Surrogate-model predictions

monoclinic ZrO2 in P21/c, Al_Zr-N_i pair | ML-HSE06 (remark: shallow levels aren't counted) | transition level for 0/-2 relative to the VBM: 3.02 eV
diamond cubic Si, O_i-O_i complex | ML-HSE06 | binding energy with pair and constituents neutral: 0.64 eV
monoclinic HfO2 in P21/c, nearest-neighbor pair of In at a Hf site and C substituting for Hf | ML-predicted HSE06 | binding energy (positive if they attract) (C_Hf(0) + In_Hf(-1) → C_Hf–In_Hf(-1)): 0.39 eV
HfZrO4 in Pc, Cr migration by the interstitial mechanism, ordered ferroelectric, charge +4 | surrogate HSE06 | long-range migration barrier: 2.32 eV
periclase (MgO), In_Mg-Na_i complex | ML-estimated HSE06 (remark: shallow levels aren't counted) | thermodynamic charge transition level (+2/+1) from the valence band: 5.56 eV
bixbyite Sc2O3, interstitially diffusing Sb, q = -1 | ML-estimated HSE06 | migration barrier: 1.25 eV
zinc-blende GaAs in F-43m, selenium replacing an arsenic atom next to a Be_i interstitial | ML-HSE06 (remark: shallow levels aren't counted) | transition level above valence band (+3/+1): 0.46 eV
alpha-beryllium oxide, zirconium at the beryllium position paired with interstitial vanadium | surrogate HSE | pairing energy for Zr(Be)^+ + vanadium(i)^+ -> (Zr(Be)–vanadium(i))^2+ (positive if bound): 0.67 eV
bulk hexagonal BN, substitutional chlorine on the nitrogen sublattice paired with oxygen at a nitrogen site | ML-HSE06 | energy gain upon Cl_N(0) + O_N(+1) → Cl_N–O_N(+1): 0.66 eV
HfSiO4 in I41/amd, migration of interstitial S, zircon-type, charge 0 | ML-estimated HSE06 | migration enthalpy: 0.59 eV
diamond, extra O atom between lattice sites adjacent to the Sn-on-C substitution | ML-HSE06 | energy gain upon Sn_C(0) + O_i(0) → Sn_C–O_i(0): 0.55 eV
bixbyite In2O3, complex of Ca replacing an In atom and a H atom at an interstitial site | ML-HSE06 (remark: shallow levels aren't counted) | ε(+1/0) referenced to the valence band edge: 0.33 eV
zircon, ZrSiO4, As(i) in charge state -1 | ML-HSE06 | activation energy for migration: 0.67 eV
wurtzite GaN, complex of one Hf atom in place of a host Ga atom and F at an interstitial site at nearest-neighbour separation | ML-HSE06 (remark: shallow levels aren't counted) | E(+2/+1) − E_VBM: 0.21 eV
α-Al2O3 in R-3c, Li on Al's site next to a vacancy of Al | surrogate HSE06 | binding energy (positive if they attract) (Li_Al(-2) + v_Al(-2) → Li_Al–v_Al(-4)): -0.89 eV
A-type La2O3, complex of C replacing an O atom and Si on the La site | ML-predicted HSE06 (remark: shallow levels aren't counted) | -1/-3 ionization level above the VBM: 4.96 eV
alpha-quartz SiO2, Cd substituting for Si next to a single C atom replacing Si | ML-predicted HSE06 | binding energy associated with C_Si(0) + Cd_Si(-1) → C_Si–Cd_Si(-1): 1.24 eV
rutile TiO2 in P42/mnm, Mg on Ti's site next to Si on Ti's site | ML-predicted HSE06 | defect-pair binding energy for Mg_Ti(-2) + Si_Ti(0) → Mg_Ti–Si_Ti(-2): 0.1 eV
wurtzite AlN in P63mc, single Zr atom replacing Al and an extra Cr atom between lattice sites on neighbouring sites | ML-HSE06 | binding energy (positive if they attract) (Zr_Al(+1) + Cr_i(+1) → Zr_Al–Cr_i(+2)): -0.2 eV
CuAu-I ordered InGaAs2 in P-4m2, In interstitial beside a Sc atom occupying a Ga site, an ordered alloy | estimated HSE06 | binding energy for all-neutral constituents: 0.3 eV
alpha-quartz GeO2 in P3121, one Li atom in place of a host Ge atom and C at an interstitial site side by side | ML-HSE06 | fixed-charge binding energy (q = +1): 4.78 eV
wurtzite ZnO in P63mc, Si on O's site next to Ti on Zn's site | ML-HSE06 | neutral binding energy: 0.46 eV
zinc-blende GaSb in F-43m, carbon on the gallium site paired with zirconium at a gallium site | ML-predicted HSE06 (remark: shallow levels aren't counted) | thermodynamic +2/0 level above the valence band: 0.35 eV
zinc-blende GaP, Cu interstitial in charge state +2 | ML-r2SCAN | migration barrier: 0.61 eV
zinc-blende CdTe, C in interstitial configuration in charge state -2 | estimated r2SCAN | hopping barrier for long-range diffusion: 0.87 eV
zinc-blende InP, nearest-neighbour configuration of substitutional Cl on the P site and one In atom in an interstitial position | ML-HSE06 (remark: shallow levels aren't counted) | +3/+1 thermodynamic level (from VBM): 0.61 eV
cubic Y2O3 in Ia-3, missing Y atom paired with interstitial Na | ML-predicted HSE06 (remark: shallow levels aren't counted) | +2/+1 thermodynamic level (from VBM): 0.55 eV
β-Si3N4 in P63/m, Ba on Si's site next to O on N's site | ML-estimated HSE06 | binding energy (positive if they attract) (Ba_Si(0) + O_N(+1) → Ba_Si–O_N(+1)): 1.97 eV
SiC in F-43m, Ti interstitial carrying total charge +2, 3C | surrogate r2SCAN | hopping barrier for long-range diffusion: 2.68 eV
BAs in F-43m, H interstitial with charge -1, zinc-blende | estimated r2SCAN | rate-limiting migration barrier: 1.03 eV
InGaZnO4 in P2/m, F_O-Na_In pair, an ordered alloy | surrogate HSE06 | binding energy (positive if they attract) (Fermi level at mid-gap): 1.19 eV
germanium, interstitial C next to interstitial H | estimated HSE06 | binding energy associated with C_i(-1) + H_i(+1) → C_i–H_i(0): 2.3 eV